Properties predicted by machine learning for known or invented materials

ML-DFT (r2SCAN) predicts that Zn2GeO4 (Pnma) has a static relative permittivity of 7.
ML-r2SCAN+U+rVV10 and HSE06 predicts that NiCl2 (nickel chloride) (R-3m) has a static relative permittivity of 5.2.
ML-DFT (r2SCAN) predicts that TiGaAsO6 (P42nm) has a static relative permittivity of 25.
ML-hybrid DFT (HSE06) predicts that CaGe(BO3)2 (R-3) has a static relative permittivity of 9.
ML-PBEsol+U predicts that La4TeSeO4 (P212121) has a static relative permittivity of 21.
ML-DFT (r2SCAN) gives ZrSrGeO5 (C2/c) a static relative permittivity of 21.
ML-DFT (r2SCAN) predicts that Cd2GeS4 (Pnma) has a static relative permittivity of 11.
ML-DFT (r2SCAN) predicts that V2MnRb4I2O14 (I-4m2) has a static relative permittivity of 10.
ML-r2SCAN+U and HSE06 gives Co4Ga2O3F9 (P21/c) a static relative permittivity of 7.
ML-r2SCAN+U, with HSE06's ε∞ gives HBaGdMo3O12 (Cc) a static relative permittivity of 11.
ML-r2SCAN+D4 predicts that SbB15Se16 (Cm) has a static relative permittivity of 9.
ML-r2SCAN+rVV10 gives ZnC2O4N4H6 (Pc) a static relative permittivity of 5.0.
ML-r2SCAN+U and HSE06 predicts that Sn2CaZnO6 (Pna21) has a static relative permittivity of 14.
ML-DFT (r2SCAN) gives CsLiZnS2 (I-4m2) a static relative permittivity of 9.
ML-DFT (r2SCAN) gives Ca5As3F (I4/mcm) a static relative permittivity of 24.
ML-r2SCAN+rVV10 gives PdK2As2 (Cmcm) a static relative permittivity of 12.
ML-r2SCAN and HSE06 predicts that KGdW2O8 (potassium gadolinium tungstate) (C2/c) has a static relative permittivity of 13.
ML-r2SCAN and r2SCAN+rVV10 gives ZnMg2S3 (Cc) a static relative permittivity of 7.
ML-r2SCANh gives Li2PbNiO4 (Imma) a static relative permittivity of 19.
ML-DFT (r2SCAN) predicts that La6Hg6Se9O38 (R-3m) has a static relative permittivity of 12.
ML-hybrid DFT (HSE06) gives NaCa3VN4 (P-1) a static relative permittivity of 14.
ML-r2SCAN+rVV10 and HSE06 gives C16H12TiSr2O4 (P1) a static relative permittivity of 5.3.
ML-DFT (r2SCAN) gives NdNbO4 (P21/c) a static relative permittivity of 40.
ML-r2SCAN+U+rVV10 and PBEsol+U predicts that NH4FePO4·H2O (Pc) has a static relative permittivity of 7.
ML-r2SCAN and r2SCAN+rVV10 gives In2ZnTe2Se2 (P1) a static relative permittivity of 11.
ML-r2SCAN0 predicts that K2Ge4O9 (P63/m) has a static relative permittivity of 8.
ML-r2SCAN+U and HSE06 predicts that Mg2FeTeO6 (P1) has a static relative permittivity of 10.
ML-HSEsol predicts that Ba3SrSc2Sb2O12 (Pn-3m) has a static relative permittivity of 23.
ML-DFT (r2SCAN) predicts that MgSiO3 (magnesium metasilicate) (P21/c) has a static relative permittivity of 7.
ML-DFT (r2SCAN) gives TaCs3O4 (P2/c) a static relative permittivity of 9.
ML-DFT (r2SCAN) predicts that MgGaAlO4 (Imma) has a static relative permittivity of 9.
ML-r2SCAN and r2SCAN+rVV10 predicts that BiAgP2S6 (R-3) has a static relative permittivity of 18.